# Approximate values from a learned model (not calculations)

an ML model of a dielectric-dependent hybrid + SOC run on CaGeO3/KTaO3 on a (001) LaAl0.5Ga0.5O3 substrate (remark: this method failed a lab check) finished: hole barrier from the first layer into the second = -0.02 eV
an ML model of a dielectric-dependent hybrid + SOC run on K0.5Ag0.5NbO3/Ba0.5Pb0.5ZrO3 on Ca0.5Pb0.5Sn0.5Ti0.5O3(001) (remark: this method failed a lab check) finished: hole barrier from the first layer into the second = -0.42 eV
an ML model of a dielectric-dependent hybrid + SOC run on SrZr0.25Hf0.75O3/La0.5Bi0.5LuO3 on a (001) La0.5Bi0.5LuO3 substrate (remark: this method failed a lab check) finished: hole barrier from the first layer into the second = -1.19 eV
an ML model of a dielectric-dependent hybrid + SOC run on La0.5Bi0.5GaO3/AgTa0.75Nb0.25O3 on a (001) LaAl0.5Ga0.5O3 substrate (remark: this method failed a lab check) finished: hole barrier from the first layer into the second = -0.13 eV
an ML model of a dielectric-dependent hybrid + SOC run on β-AlGaO3/β-Al0.75Ga1.25O3 on β-Al0.5Ga1.5O3(001) (remark: this method failed a lab check) finished: hole barrier from the first layer into the second = -0.05 eV
an ML model of a dielectric-dependent hybrid + SOC run on Sr0.5Pb0.5Hf0.5Sn0.5O3/PbHfO3 on BaSn0.5Ge0.5O3(001) (remark: this method failed a lab check) finished: hole barrier from the first layer into the second = -0.12 eV
an ML model of a dielectric-dependent hybrid + SOC run on PbZrO3/KTa0.25Nb0.75O3 on a (001) Ba0.5Sr0.5Zr0.25Sn0.75O3 substrate (remark: this method failed a lab check) finished: hole barrier from the first layer into the second = 0.61 eV
an ML model of a dielectric-dependent hybrid + SOC run on NaTaO3/LaScO3 on a (001) KNbO3 substrate (remark: this method failed a lab check) finished: hole barrier from the first layer into the second = -0.11 eV